ML-DFT (r2SCAN) predicts that Sr₂YAu in P4mm has a plasma frequency of 2.6 eV.
ML-r2SCAN+rVV10 with HSE06 band edges gives the KDyS₂(101̄4)/Ga₄GeO₈(001) interface (remark: 4f levels left out) a valence offset (film less substrate) of 2.4 eV.
ML-r2SCAN+rVV10 gives Se₁₀H₁₀S₂ in P4/mnc an electron effective mass of 0.8 m_e.
ML-r2SCAN+rVV10 with HSE06 band edges gives Cc Cu2GeS3(010) on Cmcm Ta3N5(001) a valence offset (film less substrate) of 1.1 eV.
ML-DFT (r2SCAN) gives an Er₃Si₅ contact on diamond(001) an interface energy of 3.6 J/m².
ML-DFT (r2SCAN) predicts that Tb₃TiBMoO₁₁ in I4₁22 has a static dielectric constant of 15.
ML-HSE06 + SOC predicts that In₀.₆₈₇₅Ga₀.₃₁₂₅P/GaAs₀.₈₁₂₅P₀.₁₈₇₅, (110) orientation, at the in-plane lattice constant of GaAs (remark: this method failed a lab check) has a hole barrier from the first layer into the second of -0.3 eV.
ML-hybrid DFT (HSE06) gives interstitial O in Hf7TiO16 in P1 (remark: further charges may be stable) a transition level above valence band (+1/0) of 1.1 eV.
ML-r2SCAN+rVV10 gives the (310) surface of MgGa2H2F6 in C2/m (from the bulk band edges) an ionization potential of 8.9 eV.
ML-r2SCAN with hybrid band edges predicts that a-Ti₀.₉Y₀.₁O₁.₉₅/4H-SiC (remark: a learned potential made the glass; this method failed a lab check) has an electron barrier of -0.4 eV.
ML-DFT (r2SCAN) gives amorphous Ge18Se52Te30 (remark: a learned potential made the glass) a static dielectric constant of 14.
ML-DFT (r2SCAN) predicts that a neutral N vacancy defect in O₃PdPtN in P2₁3 (in the nitrogen-rich limit) has a formation energy of 0.8 eV.